Values estimated by a neural network (not first-principles results).

Task: estimate the ML-r²SCAN with HSE06 band edges result for an O(i) center in BaLa2B4O10 (P21/c) (remark: further charges may be stable).
Answer: transition level below conduction band (+1/0) 5.7 eV

Q: What does ML-r²SCAN+rVV10 give for Sr3TlB3Sb4 (Pmmm)?
A: The interband ε2 (3 eV) is 11.

Q: What does ML-r2SCAN meta-GGA give for Ti4ZnGeN2 (P-6m2)?
A: The interband ε2 (1.5 eV) is 25.

Q: What does ML-r2SCAN meta-GGA give for Sc2VNi9 (P4/mmm)?
A: The reflectance (650 nm) is 66 %.

Q: What does ML-r²SCAN+rVV10 with HSE06 band edges give for a N(Sn) center in CdSnP2 (I-42d) (growth conditions giving the lowest defect formation energy) (remark: further charges may be stable)?
A: The formation energy with Fermi level at valence band top (charge -1) is 4.1 eV.

Task: estimate the ML-r²SCAN+rVV10 result for amorphous Si52Cu48 oxynitride with 59% N (remark: a learned potential made the glass).
Answer: mean coordination of the cations 4.3

Q: What does ML-HSE06 hybrid DFT give for C11H15N5S (P-1)?
A: The predicted band gap with spin-orbit coupling is 3.8 eV.

Q: What does ML-r2SCAN meta-GGA give for HoRh4B (Aem2)?
A: The hydrostatic bulk modulus is 203 GPa.

Task: estimate the ML-r²SCAN + spin-orbit coupling result for CsRbBr2F8 (Immm).
Answer: valence spin splitting 0.0 meV

Task: estimate the ML-r²SCAN+U result for MgFe2AmO5 (P4/mmm).
Answer: predicted band gap with spin-orbit coupling 0.0 eV

Q: What does ML-r²SCAN with HSE06 band edges give for a Cu(i) center in CaH2 (Pnma) (growth conditions giving the lowest defect formation energy) (remark: further charges may be stable)?
A: The formation energy with Fermi level at valence band top (charge +2) is -1.6 eV.

Q: What does ML-r2SCAN meta-GGA give for ScW2 (P63/mmc)?
A: The Debye temperature is 287 K.

Q: What does ML-r²SCAN+rVV10 give for ordered Cs0.75Na0.25H (I4/mmm)?
A: The electron density of states mass is 1.1 m_e.

Task: estimate the ML-r2SCAN meta-GGA result for Nb6RuSn (Pm-3).
Answer: reflectance (650 nm) 68 %

Task: estimate the ML-r²SCAN+rVV10 result for MgGeN2(100) [Pna21] with a GeS2(001) [P21/c] overlayer.
Answer: shortest distance across 1.9 Å

Q: What does ML-r2SCAN meta-GGA give for Sr15Fe2Pt7 (C2/c)?
A: The elastic constant (C66) is 18 GPa.